crystal & space group & system & functional & remark & result \\
\hline
ScGe2Pb2IF13 & P1 & - & ML-HSE06 hybrid DFT & - & ion-clamped dielectric constant 2.8 \\
SrAl2Sb2O7 & R32 & S on Sb's site & ML-r2SCAN with HSE06 band edges & further charges may be stable & ε(0/−1) − E$_{v}$ 3.4 eV \\
cubic TlBa$_{2}$TaO$_{6}$ & Fm$\bar{3}$m & neutral vacant O site, at the O-rich extreme & ML-r2SCAN meta-GGA & - & formation energy 2.8 eV \\
rhombohedral ZnTiO$_{3}$ & R3c & Ni at the Zn position, optimal growth conditions for forming the defect & ML-r2SCAN with HSE06 band edges & further charges may be stable & midgap formation energy 0.1 eV \\
amorphous Hf62Ni20Fe18 oxynitride with 14% N & - & - & ML-r2SCAN+rVV10 & a learned potential made the glass & density 8.6 g/cm^3 \\
Ga4Fe12Ni6Ge2N3 & Fm-3m & - & ML-r2SCAN meta-GGA & - & mean linear CTE at 300 K 13 10⁻⁶/K \\
melt-quenched amorphous tantalum lanthanum oxynitride (Ta$_{0.82}$La$_{0.18}$O$_{0.403}$N$_{1.278}$) & - & - & ML-r2SCAN+rVV10 & a learned potential made the glass & tensile modulus 136 GPa \\
trigonal Sc$_{24}$Mn$_{4}$Be$_{2}$In$_{3}$Cu$_{6}$ & P$\bar{3}$m1 & - & ML-r2SCAN meta-GGA & - & intraband plasma frequency 1.4 eV \\
monoclinic TlTiCl$_{3}$ & C2/m & - & ML-r2SCAN+U+rVV10 & - & bulk modulus K 23 GPa \\
orthorhombic GaSeCl & Pnnm & vacant Ga site & ML-r2SCAN+rVV10 with HSE06 band edges & further charges may be stable & ε(+1/0) − E$_{v}$ 1.0 eV \\
InGaP$_{2}$(001) with an YPd$_{3}$ overlayer & - & - & ML-r2SCAN with HSE06 band edges & this method failed a lab check & electron injection barrier 0.8 eV \\
tetragonal ScNi$_{2}$Ge$_{2}$ & P4/nmm & Ni_Sc–Sc_Ni double antisite, charge: 0 & ML-r2SCAN meta-GGA & - & ΔE for site exchange of a nearby atom pair 2.8 eV \\
orthorhombic SrCu$_{4}$Ge & Cmmm & (100) face & ML-r2SCAN meta-GGA & - & surface formation energy 1.1 J m-2 \\
trigonal Ti$_{2}$CSb$_{2}$ & P$\bar{3}$m1 & (20$\bar{2}$1) face & ML-r2SCAN meta-GGA & - & electron work function 4.5 eV \\
orthorhombic Bi$_{2}$SiO$_{5}$ & Pnma & at T = 300 K & ML-r2SCAN+U & - & κ$_{L}$ (isotopically pure) 1.6 W/m-K \\
melt-quenched amorphous Ta$_{0.94}$Ge$_{0.06}$O$_{2.47}$ & - & - & ML-r2SCAN meta-GGA & a learned potential made the glass & static k value 18 \\
melt-quenched amorphous As$_{0.45}$Se$_{0.28}$Ge$_{0.21}$P$_{0.06}$ & - & - & ML-r2SCAN+rVV10 & a learned potential made the glass & formation energy per atom 0.0 eV atom⁻¹ \\
PtRhTe4 & P2/m & (001) surface & ML-r2SCAN meta-GGA & - & E$_{ads}$ of NH$_{3}$ (r2SCAN) -0.6 eV \\
rhombohedral Ba$_{2}$Mg$_{2}$BeSi$_{2}$P$_{6}$ & R3 & - & ML-r2SCAN+rVV10 & - & shear modulus 34 GPa \\
melt-quenched amorphous In$_{0.46}$Ge$_{0.39}$As$_{0.15}$ & - & - & ML-r2SCAN+rVV10 & a learned potential made the glass & density 6.3 g/cm^3 \\
melt-quenched amorphous SiBH (atomic ratio Si:B:H = 65:21:14, mass density 2.249 g cm⁻³) & - & - & ML-r2SCAN+rVV10 & a learned potential made the glass & tensile modulus 114 GPa \\
monoclinic AgAlGeS$_{4}$ & Cc & - & ML-r2SCAN meta-GGA & - & shear modulus 18 GPa \\
melt-quenched amorphous Si$_{0.59}$Zr$_{0.23}$Al$_{0.18}$O$_{1.91}$ & - & - & ML-r2SCAN meta-GGA & a learned potential made the glass & static k value 6.8 \\
trigonal La$_{5}$As$_{3}$PS$_{3}$ & P$\bar{3}$m1 & - & ML-r2SCAN meta-GGA & - & bulk modulus K 64 GPa \\
melt-quenched amorphous Ta$_{0.49}$P$_{0.41}$Nb$_{0.1}$O$_{x}$ & - & - & ML-r2SCAN+rVV10 & a learned potential made the glass & tensile modulus 72 GPa \\
Pt3SnBi5 & P2/m & - & ML-r2SCAN meta-GGA & - & intraband plasma frequency 4.0 eV \\
orthorhombic SrPdZn$_{2}$ & Cmcm & - & ML-r2SCAN meta-GGA & - & electron-phonon resistivity at 300 K 22 μΩ·cm \\
melt-quenched amorphous Te$_{0.78}$Se$_{0.15}$Sb$_{0.07}$ & - & - & ML-r2SCAN+rVV10 & a learned potential made the glass & formation energy per atom 0.1 eV atom⁻¹ \\
tetragonal Ti$_{2}$NbO$_{6}$ & P4$_{2}$/mnm & - & ML-r2SCAN meta-GGA & - & formation energy from the elements -3.2 eV atom⁻¹ \\
PtTiO4 & Pmn21 & - & ML-r2SCAN, quasi-harmonic to first order & - & mean linear thermal expansion coefficient at 300 K from r2SCAN 5 10⁻⁶/K \\
fcc Al & - & isolated Sn solute atom & ML-r2SCAN meta-GGA & - & ΔH$_{sol}$ (elemental solute reference) 1.1 eV \\
BiSnF7 & P21 & - & ML-r2SCAN and HSE06 & - & ion-clamped dielectric constant 2.4 \\